Surrogate-model predictions

With ML-estimated HSE06, we obtain for an extra Cl atom between lattice sites and one Sb atom in place of a host Al atom side by side in α-Al2O3 an association energy for Sb_Al(-2) + Cl_i(-1) → Sb_Al–Cl_i(-3) of 0.2 eV.

Calculations on Sn_C + V_C complex in the -1 charge state in SiC in F-43m (3C) with ML-predicted r2SCAN yield a migration energy of 5.54 eV.